- Cu₂MgSnTe₄ [I4̄]: ML-r²SCAN+rVV10 and r²SCAN maximum longitudinal piezoelectric strain coefficient 1.0 pC/N
- Nd₃CoGaSe₇ [P6₃]: ML-r2SCAN maximum longitudinal piezoelectric strain coefficient 29.1 pC/N
- CdZnSnF6 [P312]: ML-r2SCAN maximum longitudinal piezoelectric strain coefficient 14.9 pC/N
- La6ZnPb2S14 [P31m]: ML-r2SCAN maximum longitudinal piezoelectric strain coefficient 23.5 pC/N
- SrCa3B16O28 [Pmn21]: ML-r²SCAN and HSE06 maximum longitudinal piezoelectric strain coefficient 3.2 pC/N
- TlOF [Pmn21]: ML-r²SCAN+U and HSE06 maximum longitudinal piezoelectric strain coefficient 9.8 pC/N
- BaSnSi₃O₉ [P6̄c2]: ML-r2SCAN maximum longitudinal piezoelectric strain coefficient 1.3 pC/N
- Ba2HoInS5 [Cmc21]: ML-r²SCAN+rVV10 and r²SCAN maximum longitudinal piezoelectric strain coefficient 4.7 pC/N
- Na2LaBiS4 [Cc]: ML-r²SCAN+rVV10 and r²SCAN maximum longitudinal piezoelectric strain coefficient 14.9 pC/N
- AgCd₂GaO₂S₂ [Cm]: ML-r²SCAN+rVV10 and r²SCAN maximum longitudinal piezoelectric strain coefficient 18.9 pC/N
- Al₇CoHg₇P₇F₄₅ [P1]: ML-r²SCAN+U and HSE06 maximum longitudinal piezoelectric strain coefficient 7.7 pC/N
- MgYON [Pca21]: ML-r2SCAN maximum longitudinal piezoelectric strain coefficient 18.5 pC/N
- Rb₃La(AsO₄)₂ [P2₁]: ML-r2SCAN maximum longitudinal piezoelectric strain coefficient 4.2 pC/N
- LiYMo₆Se₈ [P1]: ML-r2SCAN maximum longitudinal piezoelectric strain coefficient 10.8 pC/N
- K₂Ba₅Nb₈O₂₆ [Cm]: ML-r2SCAN maximum longitudinal piezoelectric strain coefficient 47.4 pC/N
- YMnSbO6 [P312]: ML-r²SCAN+U and HSE06 maximum longitudinal piezoelectric strain coefficient 1.8 pC/N
- brownmillerite-type dicalcium aluminate: ML-r2SCAN maximum longitudinal piezoelectric strain coefficient 3.0 pC/N
- sodalite-type Sr₄Al₆O₁₂S: ML-r2SCAN maximum longitudinal piezoelectric strain coefficient 7.8 pC/N
- ZnMnSSe [R3m]: ML-r²SCAN+rVV10 and HSE06 maximum longitudinal piezoelectric strain coefficient 2.1 pC/N
- Ag2HgAsS4 [Pc]: ML-r2SCAN maximum longitudinal piezoelectric strain coefficient 13.2 pC/N
- Ni₄Ta₆O₁₉ [I23]: ML-r2SCAN maximum longitudinal piezoelectric strain coefficient 11.8 pC/N
- NaCe₃GeS₇ [P6₃]: ML-r²SCAN+rVV10 and r²SCAN maximum longitudinal piezoelectric strain coefficient 22.1 pC/N
- YOF [Pmn21]: ML-r²SCAN+U and HSE06 maximum longitudinal piezoelectric strain coefficient 9.0 pC/N
- sodium bromate [R3m]: ML-r2SCAN maximum longitudinal piezoelectric strain coefficient 36.5 pC/N